Estimated by a model fitted to DFT

- diamond-cubic germanium, ruthenium interstitial migration, q = +1: ML-hybrid DFT (HSE06) migration barrier 0.65 eV
- β-Ga2O3 in C2/m, interstitial Cr next to interstitial H: estimated hybrid DFT (HSE06) (remark: shallow levels aren't counted) transition level below conduction band (+3/+2) 1.7 eV
- A-type lanthanum oxide, fluorine–sulfur defect pair (FO–SO): estimated hybrid DFT (HSE06) binding energy (positive if they attract) (F_O(+1) + S_O(+6) → F_O–S_O(+7)) -0.59 eV
- monoclinic zirconia in P2$_{1}$/c, indium–niobium defect pair (InZr–NbZr): ML-estimated hybrid DFT (HSE06) (remark: shallow levels aren't counted) transition level above valence band (0/-1) 4.02 eV
- zinc-blende boron arsenide, aluminum–titanium defect pair (AlB–TiB): estimated hybrid DFT (HSE06) binding energy (positive if they attract) (Fermi level at the conduction band's bottom) 0.02 eV
- α-gallium nitride, yttrium–fluorine defect pair ($\mathrm{Y_{Ga}}$–$\mathrm{F_{i}}$): ML-hybrid DFT (HSE06) (remark: shallow levels aren't counted) transition level below conduction band (+1/0) 2.58 eV
- m-hafnium oxide, phosphorus–selenium defect pair (PHf–SeO): surrogate hybrid DFT (HSE06) binding energy (positive if they attract) (P_Hf(-3) + Se_O(0) → P_Hf–Se_O(-3)) 1.54 eV
- HfZrO4 in Pc, La on Zr's site next to Se on O's site, an ordered alloy: estimated hybrid DFT (HSE06) binding energy (positive if they attract) (La_Zr(-1) + Se_O(+6) → La_Zr–Se_O(+5)) 1.42 eV